Machine-learning estimates, not calculations

* polar orthorhombic hafnium oxide [#29], Nb-for-Hf substitution next to a vanadium interstitial: ML-estimated HSE06 E_bind (positive = bound) for Nb_Hf^{3-} + vanadium_i^{3-} → (Nb_Hf-vanadium_i)^{6-} 0.14 eV